Estimates for ideal, clean interfaces

Ta2C (0001) (P-3m1)/TaN (11-20) (P-62m) by estimated r2SCAN+rVV10 => work of separation 4.7 J m-2
Sb2Se3 (100) (Pnma)/Ba3TiS5 (001) (I4/mcm) by estimated r2SCAN+rVV10 => work of separation 0.5 J m-2
Pm-3m RuAl(110) on P42/mnm GeO2(100) by estimated r2SCAN+rVV10 (remark: this method failed a lab check: work of separation) => work of separation 2.8 J m-2
R-3m RbDyS2(0001) on Immm K2PtS2(011) by estimated r2SCAN+rVV10 => work of separation 0.5 J m-2
P-3m1 TiTe2(0001) on R-3 Pd20Te7(11-20) by estimated r2SCAN+rVV10 => work of separation 0.9 J m-2
Ag (111) on top of TaN-terminated TaN (11−21) (ε-TaN structure) by estimated r2SCAN+rVV10 (remark: this method has passed no lab check, and failed one on pairs that react) => work of separation 2 J m-2
Ba2ZnAs2 (010) (Ibam)/SrZrN2 (10-14) (R-3m) by estimated r2SCAN+rVV10 => work of separation 0.8 J m-2
TbHg (100) (Pm-3m)/Au (100) (Fm-3m) by estimated r2SCAN+rVV10 => work of separation 3.4 J m-2